Mg8Zn4Co12H3S12 (space group P-42m) / ML-r2SCAN / magnetic moment: 0.00 μB per atom
La6Ge2Pt3O19 (space group Fmmm) / ML-r2SCAN / magnetic moment: 0.00 μB per atom